Surrogate-model predictions for possibly hypothetical materials.

Compound & Space group & Case & Theory & Remark & Result \\
\hline
SiGe (18.75% Ge)/Si heterostructure, coherently strained to (001)-oriented GaAs & - & - & ML-HSE06 + SOC & this method failed a lab check & hole barrier from the first layer into the second 0.10 eV \\
solid solution of barium in molybdenum at a temperature of 700 K & - & - & ML-r2SCAN & - & free energy of segregation to grain boundaries -2.53 eV \\
Fm-3m MgO(100) on P63mc MgTe(11-20) & - & - & ML-r²SCAN+rVV10 with HSE06 band edges & - & valence offset (film less substrate) -1.61 eV \\
AlGaAs (25% Al)/In$_{0.375}$Ga$_{0.625}$As$_{0.125}$P$_{0.875}$ heterostructure, coherently strained to (001)-oriented GaAs & - & - & ML-HSE06 + SOC & this method failed a lab check & hole barrier from the first layer into the second 0.23 eV \\
Ge$_3$Sn$_7$O$_{20}$ & P$\bar{1}$, no. 2 & V$_\text{Ge}$ defect, Δμ at the growth limit of lowest defect ΔH$_f$ & ML-r²SCAN with HSE06 band edges & further charges may be stable & formation energy with Fermi level in mid gap 8.12 eV \\
Mg$_{16}$AlCo$_2$B$_7$Mo$_{14}$ & Cmme, no. 67 & (113)-oriented surface & ML-RPBE & - & adsorption energy of H by RPBE -0.57 eV \\
I41/amd Mo2N(100) on Fm-3m LiH(100), fit 2 & - & - & ML-r²SCAN+rVV10 with HSE06 band edges & this method failed a lab check & electron barrier 0.95 eV \\
tetragonal Cu$_2$S & - & Mg$_\text{Cu}$ defect & ML-DD-RSH-CAM & further charges may be stable & transition level above valence band (+1/0) 1.88 eV \\
W(110) deposited on baddeleyite-structured ZrO$_2$($\bar{1}$11) & - & - & ML-r²SCAN+rVV10 with HSE06 band edges & - & electron barrier 1.48 eV \\
tetragonal Ga$_2$AsP(001) [zincblende (100)] deposited on hexagonal Ru(10$\bar{1}$0) & - & - & ML-r²SCAN+rVV10 & this method failed a lab check & work of separation 3.29 J/m² \\
Cu$_2$SiS$_3$ & Cc, no. 9 & S$_\text{Si}$ defect & ML-r²SCAN with HSE06 band edges & further charges may be stable & transition level above valence band (0/-1) 0.83 eV \\
TiN(100) contact to 1L-h-BN & - & - & ML-r²SCAN+rVV10 with HSE06 band edges & this method failed a lab check & electron barrier 1.30 eV \\
BaY$_{14}$Zn$_2$Ge$_4$ & R3, no. 146 & (11$\bar{2}$0)-oriented surface & ML-r2SCAN & - & work function 2.87 eV \\
Ho$_2$Ru$_2$In & P4/mbm, no. 127 & - & ML-r2SCAN & - & bulk modulus 110 GPa \\
Au(110) contact to 1L-arsenene & - & - & ML-r²SCAN+rVV10 & - & unrelaxed work of separation 1.00 J/m² \\
ZrPdCu & I4mm, no. 107 & - & ML-r2SCAN & - & bulk modulus 156 GPa \\
Mg$_3$Si$_2$O$_5$(OH)$_4$ & P6$_3$cm, no. 185 & temperature: 300 & ML-r²SCAN+rVV10 & - & mean lattice thermal conductivity with one isotope of each element at 300 K by the Boltzmann equation in r2SCAN 9.6 W/(m K) \\
a-Cr$_{0.4}$Ge$_{0.3}$Se$_{0.3}$ & - & - & ML-r2SCAN & a learned potential made the glass & static dielectric constant 17.1 \\
Sr$_2$ZnS$_3$ & Pnma, no. 62 & La$_\text{Sr}$ defect, Δμ at the growth limit of lowest defect ΔH$_f$ & ML-r²SCAN with HSE06 band edges & further charges may be stable & formation energy with Fermi level in mid gap -0.41 eV \\
MgMoO$_4$·H$_2$O & P$\bar{1}$, no. 2 & Pd$_\text{Mg}$ defect, Δμ at the growth limit of lowest defect ΔH$_f$ & ML-r²SCAN with HSE06 band edges & further charges may be stable & formation energy with Fermi level in mid gap 0.83 eV \\
LuGa$_2$ & Cmcm, no. 63 & (130)-oriented surface & ML-r2SCAN & - & work function 4.00 eV \\
Ni$_3$CrN$_3$ & Cmcm, no. 63 & - & ML-HSE06 & - & estimated band gap 0.00 eV \\
Ba$_2$Mg(PO$_4$)$_2$ & C2/m, no. 12 & - & ML-r2SCAN & - & electron effective mass 0.55 m_e \\
Rb$_2$ZnSnSe$_4$ & I$\bar{4}$2m, no. 121 & temperature: 300 & ML-r²SCAN+rVV10 & - & mean lattice thermal conductivity with one isotope of each element at 300 K by the Boltzmann equation in r2SCAN 1.65 W/(m K) \\
tetragonal FePd(100)/hexagonal WSe$_2$(0001) interface & - & - & ML-r²SCAN+rVV10 with HSE06 band edges & this method failed a lab check & electron barrier 0.50 eV \\
Mg$_3$Al$_4$Zn$_3$In$_4$O$_{16}$ & I4/mmm, no. 139 & Al vacancy hopping, ion charge: 3, path: the easiest & ML-r²SCAN+U on a learned potential's paths & - & migration barrier 2.52 eV \\
BaSrTiF6 & C2/m & (11-1) surface & ML-r²SCAN+U & - & surface energy 0.42 J/m2 \\
amorphous La76Zr17Al7 oxide & - & - & ML-r2SCAN & a learned potential made the glass & static dielectric constant 25.3 \\
TaRuAs & F$\bar{4}$3m, no. 216 & Ge$_\text{As}$ defect & ML-r²SCAN with HSE06 band edges & further charges may be stable & transition level above valence band (0/-1) 0.00 eV \\
LaNiAlN & P4/nmm & - & ML-r2SCAN & - & resistivity at 300 K 30.3 μΩ cm \\
ZrMgPdCu & Pmmm, no. 47 & - & ML-r2SCAN & - & formation energy -0.38 eV/atom \\
a-Ta$_{0.78}$Al$_{0.22}$O$_{2.28}$ & - & - & ML-r2SCAN & a learned potential made the glass & static dielectric constant 15.1 \\